Crystal, Functional, Remark, n-type Schottky barrier [eV]
MoTe2 monolayer/Mo(100) interface, ML-r2SCAN+rVV10 with HSE06 band edges, this method failed a lab check, 0.68
monolayer WSSe (Se side down) on Au(100), ML-r2SCAN+rVV10 with HSE06 band edges, this method failed a lab check, 1.14
ZrSe2 monolayer/Bi(01-12) interface, ML-r2SCAN+rVV10 with HSE06 band edges, this method failed a lab check, 0.24
MoSi2N4 monolayer/NbC(100) interface, ML-r2SCAN+rVV10 with HSE06 band edges, this method failed a lab check, 0.05
InSe monolayer/As(01-12) interface, ML-r2SCAN+rVV10 with HSE06 band edges, this method failed a lab check, 0.43
monolayer WSi2N4 on Cu(111), ML-r2SCAN+rVV10 with HSE06 band edges, this method failed a lab check, 1.23
monolayer PtS2 on Mg(10-10), ML-r2SCAN+rVV10 with HSE06 band edges, this method failed a lab check, 1.13
ZrS3 monolayer/Cu(111) interface, ML-r2SCAN+rVV10 with HSE06 band edges, this method failed a lab check, 0.15